Estimated by a model fitted to DFT

Compound; Theory; Remark; Result
Fm-3m PbS(110) on Pbam Ca2SnO4(010); ML-estimated r2SCAN+rVV10; -; work per unit area to separate the interface into two free surfaces 1.31 J/m^2
Fm-3m NiSi2(110)/F-43m AlP(100); ML-estimated r2SCAN+rVV10; this method failed a lab check: work of separation; work per unit area to separate the interface into two free surfaces 1.57 J/m^2
Im-3m Nb(110)/P-62m Pd2Si(0001); ML-estimated r2SCAN+rVV10; -; work per unit area to separate the interface into two free surfaces 3.88 J/m^2
Fd-3m LuIr2(111)/I4/mmm Sr3Ti2O7(001); ML-estimated r2SCAN+rVV10; this method failed a lab check: work of separation; work per unit area to separate the interface into two free surfaces 1.49 J/m^2
Pm-3n V3Sn(100)/C2/c LiTa3O8(110); ML-estimated r2SCAN+rVV10; this method failed a lab check: work of separation; work per unit area to separate the interface into two free surfaces 1.74 J/m^2
Pm-3m LaSn3(100)/P6422 TaSi2(10-10); ML-estimated r2SCAN+rVV10; -; work per unit area to separate the interface into two free surfaces 2.21 J/m^2
Fd-3m MgCu2(111)/Pnma MgB4(100); ML-estimated r2SCAN+rVV10; this method failed a lab check: work of separation; work per unit area to separate the interface into two free surfaces 2.09 J/m^2
Pm-3m NdHg(110)/I4/mmm Ba4As2O(001); ML-estimated r2SCAN+rVV10; this method failed a lab check: work of separation; work per unit area to separate the interface into two free surfaces 0.87 J/m^2
Cmcm TaB(010)/P21/c MoO2(100); ML-estimated r2SCAN+rVV10; -; work per unit area to separate the interface into two free surfaces 3.4 J/m^2
Pm-3m ScRh3(110)/Pm-3m CoGa(110); ML-estimated r2SCAN+rVV10; -; work per unit area to separate the interface into two free surfaces 4.12 J/m^2
F-43m ScNiBi(100) on Fm-3m SnF3(100); ML-estimated r2SCAN+rVV10; -; work per unit area to separate the interface into two free surfaces 1 J/m^2
La(001) on KCl(110) (rock salt structure); ML-estimated r2SCAN+rVV10; this method failed a lab check: a work of adhesion's change between two substrates; reversible work per unit area to separate the interface into two free surfaces 0.59 J/m^2